Rough figures, taken from calculations and perturbed at random.

Property: energy difference, bulk interstitial in Si<sub>0.5</sub>Ge<sub>0.5</sub> minus principal interface site; system: interfacial Br_i in Si<sub>0.5</sub>Ge<sub>0.5</sub>/Si(001) (1.69×10¹⁴ per cm²) (remark: the alloy is an ordered stand-in); approximate r²SCAN value: 0.0 eV.
For reference, the approximate r²SCAN+rVV10 with HSE06 band edges hole barrier from Ag<sub>3</sub>PS<sub>4</sub> into BeSe for an Ag<sub>3</sub>PS<sub>4</sub>(010) [Pmn2<sub>1</sub>]/BeSe(111)A [F-43m] stack is about 0.02 eV.
Density functional theory with approximate r²SCAN+rVV10 with HSE06 band edges puts the Schottky barrier height for holes for monolayer h-BN on Hf(0001) at about 4.02 eV.
In the approximate r²SCAN description of the gallium–carbon complex (Ga<sub>Zr</sub>–C<sub>O</sub>) in monoclinic ZrO<sub>2</sub>, the lowest obtained energy ΔE<sub>min</sub> at 3.88 Å defect spacing and charge -3, measured from the closest-pair configuration is 0.44 eV.
Turning to the indium–fluorine complex (In<sub>Hf</sub>–F<sub>O</sub>) in monoclinic HfO<sub>2</sub>, the approximate r²SCAN lowest obtained energy ΔE<sub>min</sub> at 4.28 Å defect spacing and charge 0, measured from the closest-pair configuration amounts to about 0.30 eV.
Method: approximate PBE0; property: (6−/7−) CTL above the VBM; structure: the tantalum–magnesium complex (Ta<sub>Hf</sub>–Mg<sub>Hf</sub>) in ferroelectric orthorhombic HfO<sub>2</sub> (remark: some electrons of Mg_Hf–Ta_Hf(-6) may be the host's own; Mg_Hf–Ta_Hf(-6) may not be converged; some electrons of Mg_Hf–Ta_Hf(-7) may be the host's own; Mg_Hf–Ta_Hf(-7) may not be converged); value: 6.8 eV.
If you need the pairing energy (positive if bound) for neutral defects for the chlorine–carbon complex (Cl<sub>i</sub>–C<sub>Si</sub>) in c-Si (remark: the host may rearrange around C_Si–Cl_i(0)), approximate HSE06 gives about 0.27 eV.
The approximate r²SCAN+rVV10 with HSE06 band edges functional places the electron barrier from SnSb<sub>2</sub>Te<sub>4</sub> into GeSe for GeSe on SnSb2Te4 at 1.70 eV.
The approximate HSE06 value of the pairing energy (positive if bound) for neutral defects for Zn on In's site next to a vacancy of P in zinc-blende InP (F-43m) is about 1.63 eV.
Here the impurity energy at the interface relative to the Si interior for S in place of Ge or Si at the interface of Si on Si0.75Ge0.25(001) (0.83×10¹⁴ per cm²) (remark: the alloy is an ordered stand-in) is given by approximate r²SCAN as -0.10 eV.
For the (2+/0) CTL above the VBM for the hydrogen–hydrogen complex (H<sub>i</sub>–H<sub>i</sub>) in hexagonal GeO<sub>2</sub>, the approximate r²SCAN value is 2.89 eV.
